Surrogate-model predictions

formula	functional	remark	interfacial work of separation [J/m²]
BaGeF6(10-10) [R-3m]/CuI(10-10) [P63mc] interface	ML-estimated r2SCAN+rVV10	-	0.21
TiGa3(001) [I4/mmm]/Pt(100) [Fm-3m] interface	ML-estimated r2SCAN+rVV10	-	4.8
TaB2(10-11) [P6/mmm]/Be(0001) [P63/mmc] interface	ML-estimated r2SCAN+rVV10	-	2.64
MgF2(100) [P42/mnm]/KMgF3(100) [Pm-3m] interface	ML-estimated r2SCAN+rVV10	-	0.55
ZnSiAs2(110) [I-42d]/Cu2ZnGeSe4(101) [I-42m] interface	ML-estimated r2SCAN+rVV10	-	0.92
Pm-3m NbIr3(111) on Pm-3m BaMoO3(111)	ML-estimated r2SCAN+rVV10	-	4.19
ScAlCO(10-11) [R-3m]/SnO2(110) [P42/mnm] interface	ML-estimated r2SCAN+rVV10	-	2.43
Ni3Sn4(100) [C2/m]/Hf2S(0001) [P63/mmc] interface	ML-estimated r2SCAN+rVV10	-	3.59
Pnma BiF3(100) on P-3m1 MgCl2(0001)	ML-estimated r2SCAN+rVV10	-	0.24
Ag(110) [Fm-3m]/IrGe4(10-11) [P3121] interface	ML-estimated r2SCAN+rVV10	-	1.66
ZrSe2(0001) [P-3m1]/GaSe(0001) [P-6m2] interface	ML-estimated r2SCAN+rVV10	-	0.32
SrTl(110) [Pm-3m]/BAsO4(100) [I-4] interface	ML-estimated r2SCAN+rVV10	this method failed a lab check: work of separation	1.01